A fitted model's guesses for possibly hypothetical materials (not calculations)

| formula | symmetry | system | functional | surface energy [J m-2] |
|---|---|---|---|---|
| SrLaGaTiO6 | P21/m, monoclinic | (111) surface plane | ML-r2SCAN meta-GGA | 1.29 |
| PaTa2Y3O12 | I41/amd, tetragonal | (103) surface plane | ML-r2SCAN meta-GGA | 1.11 |
| Ca4ZrN5 | C2/m, monoclinic | (101) surface plane | ML-r2SCAN meta-GGA | 0.70 |
| BaZnSn | P63/mmc, hexagonal | (0001) surface plane | ML-r2SCAN meta-GGA | 0.75 |